Estimates, from a fitted model

For each compound: ML-estimated forbidden gap [eV]; ML-estimated compression modulus [GPa]; ML-estimated highest phonon frequency [cm⁻¹]; ML-estimated indentation hardness [GPa]
Cu2Cd0.99Hg0.01GeSe4 1.19 64 271 2.43
InI0.68Br0.32 1.88 18.2 102 0.393
Ga0.3Sc0.7BO3 5.86 180 1295 11.7
CsEuPS3 1.97 24.7 470 1.48
P3Ru2 0.87 199 506 12.7
KAg2TeS6 2.04 23.1 417 1.42
orthorhombic CaVNO2 (Pnma) 1.84 87 976 6.7
Mg4Zn3Cl14 6.55 24.1 373 0.96